# Learned estimates of DFT results

* SrCaO2 in I-42d: ML-DFT (PBEsol) Young's modulus 52 GPa
* hexagonal PbGa7Cu24 in P-6, no. 174: ML-r2SCAN meta-GGA Young's modulus 122 GPa
* rhombohedral Co12Y2TbSiB6 in R-3m, no. 166: ML-r2SCAN meta-GGA Young's modulus 299 GPa
* K6Li16CaP8 in Fm-3m: ML-r2SCAN+rVV10 Young's modulus 63 GPa
* hexagonal Zn3Pd in P63/mmc, no. 194: ML-r2SCAN+rVV10 Young's modulus 102 GPa
* orthorhombic CdNd3N in Pnma, no. 62: ML-r2SCAN meta-GGA Young's modulus 102 GPa
* monoclinic YCsP2S7 in C2, no. 5: ML-r2SCAN meta-GGA Young's modulus 23.6 GPa
* triclinic Fe7GdP8O32 in P1, no. 1: ML-r2SCAN+U Young's modulus 36.5 GPa
* monoclinic GaAuSe in P21/c, no. 14: ML-r2SCAN+rVV10 Young's modulus 68 GPa
* Hg3SiO6 in R-3: ML-r2SCAN+U Young's modulus 68 GPa
* trigonal Sn2ZrCa3O9 in P-3m1, no. 164: ML-r2SCAN meta-GGA Young's modulus 225 GPa
* trigonal AgNi2Sc3 in P3, no. 143: ML-r2SCAN meta-GGA Young's modulus 82 GPa
* rhombohedral ZnCuRbAs in R3m, no. 160: ML-r2SCAN+rVV10 Young's modulus 41.7 GPa
* AgCu6Zn2 in P4/mmm: ML-r2SCAN meta-GGA Young's modulus 102 GPa
* rhombohedral CrSn3As6O24 in R3, no. 146: ML-r2SCAN meta-GGA Young's modulus 71 GPa
* triclinic CdBaAs2O7 in P-1, no. 2: ML-r2SCAN meta-GGA Young's modulus 72 GPa
* hexagonal Cr6ZrGe6 in P6/mmm, no. 191: ML-r2SCAN meta-GGA Young's modulus 251 GPa
* Mg2Pt2Ti in Immm: ML-r2SCAN meta-GGA Young's modulus 122 GPa
* AgCO3 in P21/c: ML-r2SCAN meta-GGA Young's modulus 49.3 GPa
* Si7Mo in C2/m: ML-r2SCAN meta-GGA Young's modulus 211 GPa
* Ba8Ni8Ge8H7F in F-43m: ML-r2SCAN meta-GGA Young's modulus 72 GPa
* trigonal Al2Mg3FeHf2 in P3m1, no. 156: ML-r2SCAN meta-GGA Young's modulus 123 GPa
* orthorhombic Pt4Sn8Fe3MnO24 in Cmmm, no. 65: ML-r2SCAN meta-GGA Young's modulus 206 GPa
* orthorhombic Cu2PS3Cl in Pnma, no. 62: ML-r2SCAN+rVV10 Young's modulus 54 GPa